Within ML-HSE, triclinic Y2HfGeP2Pd3 (P-1) is found to have an estimated band gap of 0.00 eV. Within ML-r2SCAN+rVV10, amorphous Mg58Sc42 oxynitride with 48% N (remark: a learned potential made the glass) is found to have a formation energy of -2.22 eV/atom. Within ML-r²SCAN, the (312) surface of YGeOTe2 (C2/m) is found to have a work function of 5.00 eV. Within ML-r2SCAN+rVV10 with HSE06 band edges, a vacancy on the Al sublattice (V_{Al}) in triclinic Al9Cd4Bi2Sb10P3 (P-1) (remark: further charges may be stable) is found to have a transition level above valence band (+1/0) of 0.19 eV. Within ML-r²SCAN, a rhombohedral Y3LuO6(11-23) slab (R-3) is found to have a surface energy of 1.43 J/m2. Within ML-r²SCAN, amorphous silicon boron zirconium oxynitride (B/(Si+B+Zr) = 0.02, Zr/(Si+B+Zr) = 0.02, N/(N+O) = 0.46) (remark: a learned potential made the glass) is found to have a static dielectric constant of 6.11. orthorhombic ordered BaAl0.8In0.2 (Aem2) was studied in ML-r²SCAN, where its bulk modulus equals 24.1 GPa. Zr2RhGa3 (Cm) was studied in ML-r²SCAN, where its estimated band gap equals 0.00 eV. Within ML-r2SCAN+rVV10, CaBi2S4 (R-3m) is found to have a hole mass of 0.93 m_e. Within ML-PBE0, rhombohedral Bi2ZnPdO6 (R3) is found to have an electronic permittivity of 7.19. Within ML-r²SCAN, the (131) surface of CaZr2Ti10Bi2Ir (Cmcm) is found to have a work function of 3.60 eV. Mg substituting for Li (Mg_{Li}) in monoclinic Li2MnS3 (C2/m) was studied in an ML model of the study of a defect (r2SCAN+rVV10, against HSE06's band edges) (remark: further charges may be stable), where its defect's formation energy in mid-gap, under the growth that favours it equals -0.13 eV. Within ML-r²SCAN, a dilute Rh dopant in cubic Cu (Fm-3m) is found to have a heat of solution from its element of 0.00 eV. Within ML-r²SCAN, a monoclinic TbMoO4Cl(010) slab (P2_1/c) (from the bulk band edges) (remark: 4f levels left out) is found to have an ionization energy of 8.31 eV. Within ML-r2SCAN with HSE06 band edges, F substituting for Se (F_{Se}) in orthorhombic Ag2PSe3 (P2_12_12_1) (at the chemical potential limit most favorable to the defect) (remark: further charges may be stable) is found to have a formation energy with Fermi level in mid gap of 1.18 eV. monoclinic Ba2Ge3PtO10 (P2_1) was studied in ML-DD-r2SCANH with spin-orbit coupling, where its estimated band gap equals 4.88 eV. a-La0.53B0.31Ca0.16O1.42 was studied in ML-r2SCAN with HSE06's shift (remark: a learned potential made the glass; this method failed a lab check), where its estimated Tauc gap equals 5.51 eV. Within ML-r2SCAN with HSE06's shift, amorphous Si70Co22P8 oxide (remark: a learned potential made the glass; this method failed a lab check) is found to have an estimated Tauc gap of 4.93 eV. Within ML-DFT-LDA, trigonal CaMg2Ag4Sn (P-3m1) is found to have a bulk modulus of 68 GPa. the NbYO4/GaAs interface was studied in ML-r2SCAN with hybrid band edges (remark: a learned potential made the glass; this method failed a lab check), where its electron barrier equals 1.12 eV. monoclinic Ga2NiGeS6 (P2_1/m) was studied in ML-r2SCAN+rVV10, where its estimated band gap equals 1.01 eV. Within ML-r2SCAN+rVV10 with HSE06 band edges, Pm-3m FeCo(110) on P42/mnm FeGa3(001) (remark: this method failed a lab check) is found to have an electron barrier of 0.49 eV. Within ML-r²SCAN, a neutral vacancy on the N sublattice (V_{N}) in cubic Sc13Sn3N16 (Pm-3m) (N-rich) is found to have a defect formation energy of 0.99 eV. a monoclinic Y2IrSi2(131) slab (C2/m) was studied in ML-RPBE, where its adsorption energy of OH by RPBE equals -1.60 eV. Within ML-r²SCAN, rhombohedral ordered BaCu3Ga0.5Al0.5 (R-3m) is found to have an energy of formation of -0.13 eV/atom. Within ML-r²SCAN, a monoclinic AlGe2Ir4Pd4(11-2) slab (C2/m) is found to have a work function of 4.98 eV. an orthorhombic Sc2B3Sb(110) slab (Imm2) was studied in ML-r²SCAN, where its work function equals 3.97 eV. Within ML-HSE, rhombohedral Ti7CuF12 (R-3) is found to have an estimated band gap of 0.87 eV. the B2Hf2O7/InGaAs2 interface was studied in ML-r2SCAN with hybrid band edges (remark: a learned potential made the glass; this method failed a lab check), where its electron barrier equals 3.55 eV. Within ML-r2SCAN+rVV10, monoclinic Mg2GeS4 (Cc) is found to have a mean electron mass of 0.79 m_e. triclinic C13H13AgN4O3S (P-1) was studied in ML-r²SCAN, where its bulk modulus equals 15.5 GPa. the ZrC(100)–single-layer BiOI interface was studied in ML-r2SCAN+rVV10 with HSE06 band edges (remark: this method failed a lab check), where its electron barrier equals -0.48 eV.